1. α-GaGeTe(0001) on orthorhombic SrGd₂O₄(100): ML-r²SCAN+rVV10 (remark: this method failed a lab check) work of interfacial separation 0.29 J m⁻²
2. orthorhombic InGaN₂(010) [wurtzite (10-10)] on Ruddlesden-Popper Ba₂ZrS₄(001): ML-r²SCAN+rVV10 (remark: this method failed a lab check) work of interfacial separation 1.00 J m⁻²
3. P21/m Y2S3(10-1) on P21/m ZrS3(001): ML-r²SCAN+rVV10 (remark: this method failed a lab check) work of interfacial separation 0.31 J m⁻²
4. P-3m1 SnS2(0001) on F-43m CdSe(110): ML-r²SCAN+rVV10 (remark: this method failed a lab check) work of interfacial separation 0.19 J m⁻²
5. trigonal Cs₂PtC₂(10-10) on tetragonal Ga₂AsP(112) [zincblende (110)]: ML-r²SCAN+rVV10 (remark: this method failed a lab check) work of interfacial separation 0.30 J m⁻²
6. trigonal Ge₂Sb₂Te₅(0001) on trigonal BaMg₂P₂(0001): ML-r²SCAN+rVV10 (remark: this method failed a lab check) work of interfacial separation 0.46 J m⁻²
7. tetragonal CuMnAs(100) on fcc Au(111): ML-r²SCAN+rVV10 (remark: this method failed a lab check) work of interfacial separation 2.12 J m⁻²
8. TiSi₂(001) (Fddd) on triclinic In₄Sn₃O₁₂(001): ML-r²SCAN+rVV10 (remark: this method failed a lab check) work of interfacial separation 2.37 J m⁻²
9. cubic GeTe(111) on orthorhombic LaOS(110): ML-r²SCAN+rVV10 (remark: this method failed a lab check) work of interfacial separation 0.72 J m⁻²
10. hexagonal Ti(0001) on rhombohedral Sr₂NBr(0001), fit 2: ML-r²SCAN+rVV10 (remark: this method failed a lab check) work of interfacial separation 1.01 J m⁻²
11. cubic Ag₂O(100) on cubic Gd₂O₃(110): ML-r²SCAN+rVV10 (remark: this method failed a lab check) work of interfacial separation 1.46 J m⁻²
12. cubic MgPd(110) on cubic SiC₂N₄(100): ML-r²SCAN+rVV10 (remark: this method failed a lab check) work of interfacial separation 1.36 J m⁻²
13. tetragonal Zn₃P₂(001) on tetragonal Hf₃Te₂(001): ML-r²SCAN+rVV10 (remark: this method failed a lab check) work of interfacial separation 0.44 J m⁻²
14. tetragonal CoPt(001) on orthorhombic AgCuS(001): ML-r²SCAN+rVV10 (remark: this method failed a lab check) work of interfacial separation 2.60 J m⁻²
15. cubic RbBr(100) on tetragonal SrAu₂O₄(110): ML-r²SCAN+rVV10 (remark: this method failed a lab check) work of interfacial separation 0.60 J m⁻²
16. cubic MgSe(100) on orthorhombic Y₃TaO₇(100): ML-r²SCAN+rVV10 (remark: this method failed a lab check) work of interfacial separation 0.92 J m⁻²